Approximate values from a learned model for known or invented materials

ML-r2SCAN gives CoLa$_{2}$Ti (Amm2) an interband ε$_{2}$ at 5 eV of 5.39.
ML-r2SCAN gives Be$_{9}$Cu$_{3}$Ge$_{14}$La$_{13}$Mn$_{2}$ (P-62m) an interband ε$_{2}$ at 5 eV of 9.2.
ML-r2SCAN gives Yb2Cu3Si2 (C2/m) an interband ε$_{2}$ at 5 eV of 7.03.
ML-r2SCAN gives Cr2Al3 (I4/mmm) an interband ε$_{2}$ at 5 eV of 12.2.
ML-r2SCAN gives GdNpTe$_{4}$ (Imm2) an interband ε$_{2}$ at 5 eV of 9.9.
ML-r2SCAN gives AgPY$_{2}$ (P3m1) an interband ε$_{2}$ at 5 eV of 6.69.
ML-r2SCAN gives IrNiRuTa (Pmmm) an interband ε$_{2}$ at 5 eV of 11.1.
ML-r2SCAN gives Cu$_{15}$Pd$_{24}$Sn$_{6}$Th$_{8}$ (Ama2) an interband ε$_{2}$ at 5 eV of 8.22.
ML-r2SCAN gives Al$_{2}$Mg$_{3}$Zr (P6$_{3}$/mmc) an interband ε$_{2}$ at 5 eV of 6.52.
ML-r2SCAN gives SrIr2P4 (Fddd) an interband ε$_{2}$ at 5 eV of 10.3.
ML-r2SCAN gives CaCoPt (Imma) an interband ε$_{2}$ at 5 eV of 5.99.
ML-r2SCAN predicts that Au$_{5}$Eu$_{3}$ (Cmcm) has an interband ε$_{2}$ at 5 eV of 5.92.
ML-r2SCAN gives AsBPt$_{5}$ (P4/mmm) an interband ε$_{2}$ at 5 eV of 8.8.
ML-r2SCAN predicts that Ge$_{2}$Rh$_{2}$U (I4/mmm) has an interband ε$_{2}$ at 5 eV of 9.0.
ML-r2SCAN predicts that Ir$_{3}$Sn$_{2}$Y (P6/mmm) has an interband ε$_{2}$ at 5 eV of 7.68.
ML-r2SCAN predicts that CrNiRhV (Pmmm) has an interband ε$_{2}$ at 5 eV of 7.49.